Properties predicted by machine learning for real and hypothetical materials (not calculations).

With ML-HSE06 + SOC, we obtain for In0.1875Al0.0625Ga0.75As/In0.5Al0.5As0.625P0.375 on AlAs0.5P0.5(001) (remark: this method failed a lab check) an electron barrier from the first layer into the second of 0.14 eV. Calculations on In0.1875Ga0.8125As0.625Sb0.375/GaAs0.875P0.125 on InP(001) with ML-HSE06 + SOC (remark: this method failed a lab check) yield an electron barrier from the first layer into the second of 0.01 eV. With ML-HSE06 + SOC, we obtain for Cd0.625Mg0.375Te/CdTe on InAs(110) (remark: this method failed a lab check) an electron barrier from the first layer into the second of -0.29 eV. With ML-HSE06 + SOC, we obtain for Cd0.875Mg0.125Te/Zn0.25Mg0.75Te on CdTe(110) (remark: this method failed a lab check) an electron barrier from the first layer into the second of 0.58 eV. With ML-HSE06 + SOC, we obtain for In0.9375Al0.0625P/In0.1875Al0.5625Ga0.25As on GaP(001) (remark: this method failed a lab check) an electron barrier from the first layer into the second of 0.17 eV. Calculations on GaAs/GaAs0.5P0.5 on Al0.8125Ga0.1875P(001) with ML-HSE06 + SOC (remark: this method failed a lab check) yield an electron barrier from the first layer into the second of 0.11 eV. With ML-HSE06 + SOC, we obtain for InAs/In0.6875Al0.3125As0.5P0.5 on InP(001) (remark: this method failed a lab check) an electron barrier from the first layer into the second of 0.66 eV. Calculations on ZnS/GaAs0.25P0.75 on GaAs(001) with ML-HSE06 + SOC (remark: this method failed a lab check) yield an electron barrier from the first layer into the second of 0.00 eV.